Estimated by a model fitted to DFT

1. HoMg(110) [Pm-3m] on top of Ti3AlC2(0001) [P63/mmc]: surrogate r2SCAN+rVV10 ideal work of separation (W_sep) 2.88 J m-2
2. Ni3Si(110) [Pm-3m] on top of Co(0001) [P63/mmc]: surrogate r2SCAN+rVV10 ideal work of separation (W_sep) 4.15 J m-2
3. LaRh2(111) [Fd-3m] on top of ThN(111) [Fm-3m]: surrogate r2SCAN+rVV10 ideal work of separation (W_sep) 2.56 J m-2
4. TiN(100) [Fm-3m] on top of PdAs2(100) [Pa-3]: surrogate r2SCAN+rVV10 ideal work of separation (W_sep) 1.59 J m-2
5. YPd3(100) [Pm-3m] on top of ScSb(100) [Fm-3m]: surrogate r2SCAN+rVV10 ideal work of separation (W_sep) 2.97 J m-2
6. TmIn3(111) [Pm-3m] on top of Sm(0001) [P63/mmc]: surrogate r2SCAN+rVV10 ideal work of separation (W_sep) 2.23 J m-2
7. InTe(111) [Fm-3m] on top of ScGe2(021) [Cmcm]: surrogate r2SCAN+rVV10 ideal work of separation (W_sep) 1.16 J m-2
8. VN(100) [Fm-3m] on top of RbCl(100) [Fm-3m]: surrogate r2SCAN+rVV10 (remark: this method failed a lab check: work of separation) ideal work of separation (W_sep) 0.36 J m-2